Compound & Symmetry & Method & Result \\
\hline
Sb(0001) on top of CuAl₂(101), fit 3 & - & ML-r²SCAN+rVV10 & contact potential -0.42 eV \\
C18H28CoN14O2Se2 & P-1 & ML-r²SCAN+rVV10 & magnetisation 0.049 T \\
Ca3SO6 & R-3 & ML-DFT-r2SCAN & isochoric specific heat at 298 K 0.720 J/(g K) \\
Mn₂H₂CNO₈ & C2 & ML-DFT-r2SCAN & highest phonon frequency 3696 cm-1 \\
CaFeCd₂ & Cmcm & ML-DFT-r2SCAN & states at Fermi level 0.550 per eV per atom \\
Ag₂TiSnSe₄ & Pmn2₁ & ML-DFT-HSE06 & predicted band gap with spin-orbit coupling 1.66 eV \\
Bi2Cu2ZrO4Se2 & I4/mmm & ML-DFT-r2SCAN & distance to the next valence band 0.043 eV \\
Y₂IrPdC & P4/mmm & ML-DFT-r2SCAN & mean sound speed 2.87 km/s \\